Surrogate-model predictions for known or invented materials:

[ML-DFT (r2SCAN)] Mg5Ag2Sb4 in I-42m: estimated E_gap = 0.6 eV
[ML-r²SCAN+U+rVV10] Rb3V2Cl9 in P6_3/mmc: estimated E_gap = 1.3 eV